Within ML-r²SCAN+rVV10, Li7Al6In7GaSb35(103) surface in P21/m, #11 is found to have an ionization potential of 4.50 eV.

Within ML-r²SCAN with HSE06 band edges, YAu on H-terminated diamond(001) (remark: this method failed a lab check) is found to have an E_c − E_F at the interface of 3.79 eV.

La3YGa4O12 in R3c was studied in ML-r²SCAN, quasi-harmonic to first order, where its average linear CTE at room temperature (r2SCAN) equals 9.1 ppm/°C.

Within ML-hybrid DFT (HSE06), AlTaWO7 in P-1, #2 is found to have an E_f of -2.65 eV per atom.

Within ML-HSE06+SOC, the InxGa1−xAs (x = 0.25)/AlAs1−xSbx (x = 0.4375) interface grown on GaAs(001) (remark: this method failed a lab check) is found to have a valence band offset (In0.25Ga0.75As relative to AlAs0.5625Sb0.4375) of -0.07 eV.

Within ML-r²SCAN+rVV10, Ra3SnS5 in I4/mcm, #140 (remark: without LO-TO splitting) is found to have a highest phonon wavenumber at q = 0 (without LO–TO splitting) of 397 1/cm.

amorphous 62.6SiO2–27.5HfO2–9.9Al2O3 (mol%) was studied in ML-r²SCAN+rVV10 (remark: a learned potential made the glass), where its density equals 4.01 g/cm^3.

Within ML-r²SCAN+rVV10, amorphous Hf64Zn36 oxide (remark: a learned potential made the glass) is found to have a Young's modulus of 130 GPa.

Within ML-r²SCAN+rVV10 with HSE06 band edges, Tb(Na) in NaSmSe2 in R-3m, #166 (in the growth that favours it most) (remark: further charges may be stable) is found to have a defect formation energy at mid-gap of -1.60 eV.

amorphous 46SrO–29ZrO2–25TiO2 (mol%) was studied in ML-r²SCAN with HSE06's shift (remark: a learned potential made the glass; this method failed a lab check), where its predicted E_Tauc equals 4.75 eV.

Within ML-r²SCAN+rVV10, YAl3Te6 in P2/m (at 300 K) is found to have a lattice contribution to thermal conductivity in the isotopically pure limit of 1.48 W/m·K.

Within ML-DFT (r2SCAN), HfMn4Cu35 in I4/m, #87 is found to have a B_0 of 149 GPa.

Sr3BN3 in P4/mmm, #123 was studied in ML-hybrid DFT (HSE06), where its high-frequency dielectric constant equals 4.65.

Ti2Cu2C3 in Cmcm, #63 was studied in ML-r²SCAN, quasi-harmonic to first order, where its average linear CTE at room temperature (r2SCAN) equals 8.9 ppm/°C.

Within ML-DFT (r2SCAN), Fe84B10Mo6 glass (remark: a learned potential made the glass) is found to have a formation energy E_f of 0.13 eV per atom.

The (001) surface of AlV2O4 in Fd-3m was studied in ML-DFT (r2SCAN), where its hydrogen adsorption energy calculated with the r²SCAN functional equals -0.91 eV.

LaYMo in P21/c, #14 was studied in ML-DFT (r2SCAN), where its E_f equals 0.13 eV per atom.

InP/In0.4375Al0.5625As on In0.9375Ga0.0625As(001) was studied in ML-HSE06+SOC (remark: this method failed a lab check), where its valence band offset (InP relative to In0.4375Al0.5625As) equals -0.14 eV.

Sc4GeCBi in P1, #1 was studied in ML-DFT (r2SCAN), where its E_f equals -0.82 eV per atom.

Zn6FeSc3O12 in R32, #155 was studied in ML-r²SCAN+U, where its B_0 equals 164 GPa.

Within ML-r²SCAN+rVV10 with HSE06 band edges, the IrGe(001)/ZnO2H2(101) contact (remark: this method failed a lab check) is found to have an E_c − E_F at the interface of 1.30 eV.

Pn-3m Cu2O(111) on P21/c NdS2(100) was studied in ML-r²SCAN+rVV10 (remark: this method failed a lab check), where its interfacial work of separation equals 1.34 J m⁻².

the AlAs1−xPx (x = 0.75)/InxGa1−xP (x = 0.25) interface grown on Al0.75Ga0.25As(110) was studied in ML-HSE06+SOC (remark: this method failed a lab check), where its valence band offset (AlAs0.25P0.75 relative to In0.25Ga0.75P) equals -0.40 eV.

Within ML-r²SCAN+rVV10, AlNbMoO7 in P21/c, #14 is found to have a hole effective mass of 5.6 m_0.

Cs6Ba3In5As9 in P-4, #81 was studied in ML-r²SCAN+rVV10 (remark: without LO-TO splitting), where its highest phonon wavenumber at q = 0 (without LO–TO splitting) equals 205 1/cm.

Within ML-r²SCAN+rVV10, C12H12ClInS in P-1, #2 is found to have a hole effective mass of 7.0 m_0.

Within ML-r²SCAN+rVV10, AgBTe2 in I-42d, #122 (temperature: 300) is found to have a κ_L (avg., isotopically pure, 300 K, r2SCAN-BTE) of 1.51 W/m·K.

YTe2(0001) surface in P-3m1, #164 was studied in ML-BEEF-vdW, on RPBE's structures, where its energy of adsorption E_ad of oxygen at the BEEF-vdW level equals 1.20 eV.

Ba5Ni2Ge5Pd3 in C2/m, #12 was studied in ML-DFT (r2SCAN), where its ħω_p equals 2.47 eV.

Within an ML model of a dielectric-dependent hybrid+SOC, the Ba0.5Ca0.5Zr0.75Sn0.25O3/LaScO3 interface grown on SrHf0.25Ti0.75O3(001) (remark: this method failed a lab check) is found to have a valence band offset (Ba0.5Ca0.5Zr0.75Sn0.25O3 relative to LaScO3) of -0.68 eV.

amorphous Hf74Si26 oxynitride with 51% N was studied in ML-DFT (r2SCAN) (remark: a learned potential made the glass), where its static dielectric constant equals 19.5.

Within ML-DFT (r2SCAN), Pd2SnSe3 in P-3m1, #164 is found to have an E_f of -0.37 eV per atom.